Calculated results with some random noise added

approximate HSE06 run on cubic diamond (C), O on C's site finished: location of ε(0/-1) above the valence band edge = 3.92 eV
approximate HSE06 run on wurtzite GaN, vacant Ga site beside a Be atom occupying a Ga site (remark: Be_Ga–v_Ga(0) can rearrange into a lower defect; Be_Ga–v_Ga can rearrange into a lower defect) finished: binding energy (positive if they attract) (between neutral defects) = 1.34 eV
approximate HSE06 run on β-Ga2O3, S substituting for O beside substitutional S on the O sublattice finished: energy released by the reaction S_O(0) + S_O(+2) → S_O–S_O(+2) = 1.65 eV
approximate HSE06 run on 4H-SiC, As_Si-Sc_Si complex finished: equilibrium binding energy at the conduction band's bottom = 0.12 eV
approximate HSE06 run on zinc-blende GaAs, B at a site normally held by Ga as a nearest neighbour of the V_As defect (remark: B_Ga–v_As can rearrange into a lower defect; v_As can rearrange into a lower defect) finished: neutral complex dissociation energy = 0.07 eV
approximate r2SCAN run on Cu2O (Pn-3m), As migration by the interstitial mechanism, cuprite, charge +1 (remark: The lowest form's or the saddle's largest moves, in the smaller cell and then in HSE06, add up to over 0.8 Å, so HSE06's value is less sure) finished: migration barrier (in all three dimensions) = 0.38 eV
approximate HSE06 run on w-AlN, B at an Al site next to a N interstitial finished: transition level above valence band (+3/+2) = 0.17 eV
approximate HSE06 run on Si, 0 state of Cu on interstitial sites, diamond-cubic, unpaired electrons: 1 (remark: At the lowest form or the saddle a carrier is only weakly bound, and spreads over much of the supercell) finished: hopping barrier for long-range diffusion (in all three dimensions) = 0.06 eV
approximate HSE06 run on SiGe, ordered as zinc blende (the real alloy is random), vacant Si site beside a Ge vacancy (remark: v_Ge–v_Si(0) can rearrange into a lower defect; v_Ge–v_Si can rearrange into a lower defect) finished: E_C − ε(0/-1) = 0.56 eV
approximate HSE06 run on cubic Y2O3 (Ia-3), nearest-neighbor pair of the yttrium vacancy and silicon at an yttrium site (remark: the host may rearrange around Si_Y–v_Y(+1)) finished: binding energy (positive if they attract) (Si_Y(+1) + v_Y(0) → Si_Y–v_Y(+1)) = 1.78 eV
approximate HSE06 run on rutile GeO2, As on Ge's site next to Sb on Ge's site finished: location of ε(+2/0) above the valence band edge = 2.82 eV
approximate HSE06 run on CuAu-I ordered InGaAs2 (P-4m2), Te substituting for As immediately neighbouring the V_In defect, an ordered alloy (remark: v_In can rearrange into a lower defect) finished: neutral binding energy = 1.22 eV
approximate HSE06 run on bixbyite In2O3 (Ia-3), complex of a N_O substitution and Zr in place of one In atom finished: fixed-charge binding energy for N_O(+1) + Zr_In(+1) → N_O–Zr_In(+2) = -0.16 eV
approximate HSE06 run on rhombohedral LaAlO3 (R-3c), complex of Mg replacing an Al atom and Si substituting for Al finished: charge-conserving binding energy for Mg_Al(0) + Si_Al(+1) → Mg_Al–Si_Al(+1) = 0.23 eV
approximate HSE06 run on monoclinic HfO2, 1NN complex of the W_Hf substitutional defect with substitutional Ba on the Hf site finished: transition level above valence band (+1/0) = 1.17 eV
approximate HSE06 run on h-BN (P63/mmc), one Al atom in place of a host B atom as a nearest neighbour of a single Mg atom replacing B (remark: Al_B–Mg_B(0) has rearranged away from the named sites) finished: binding energy (positive if they attract) (Al_B(0) + Mg_B(0) → Al_B–Mg_B(0)) = 1.57 eV
approximate HSE06 run on monoclinic ZrO2, C on O's site next to C on O's site (remark: a level of C_O–C_O may be missing) finished: binding energy when E_F lies at mid-gap = 4.22 eV
approximate HSE06 run on beta-Si3N4, Si_N substitutional defect and one Si atom in place of a host N atom side by side (remark: Si_N–Si_N(-4) may not be converged; some electrons of Si_N–Si_N(-4) may be the host's own) finished: ε(-2/-4) above the valence band maximum = 5.57 eV
approximate r2SCAN run on CaF2, P_int, q = -1, fluorite-type finished: migration energy (within the (1 1 1) plane) = 0.16 eV
approximate r2SCAN run on SiO2 (P3221), migration of interstitial Hf, α-quartz, charge +2 (remark: The lowest form's or the saddle's largest moves, in the smaller cell and then in HSE06, add up to over 0.8 Å, so HSE06's value is less sure; At the highest saddle the closed shell isn't the lowest electronic state) finished: activation energy for migration (along [0 0 1]) = 1.25 eV
approximate r2SCAN run on bulk 2H-WS2, diffusing H interstitials carrying total charge -1 (remark: r2SCAN's barrier changed by -0.10 eV from the smaller supercell to the larger, so it may not be converged in the cell's size) finished: migration barrier (within the (0 0 1) plane) = 0.38 eV
approximate HSE06 run on germanium, Sn substituting for Ge beside N in place of one Ge atom finished: binding energy associated with N_Ge(-1) + Sn_Ge(0) → N_Ge–Sn_Ge(-1) = 0.45 eV
approximate HSE06 run on Hf0.5Zr0.5O2 in hafnia's polar orthorhombic form, with Hf and Zr in alternate (001) planes, Al_Hf-Mg_Hf pair (remark: the host may rearrange around Al_Hf–Mg_Hf(0); the host may rearrange around Mg_Hf(0)) finished: binding energy of the neutral pair = 1.57 eV
approximate HSE06 run on 3C-GaP, 1NN complex of a single N atom replacing P with a single O atom replacing P finished: energy lowering upon pairing, N_P(0) + O_P(-1) → N_P–O_P(-1) = -0.07 eV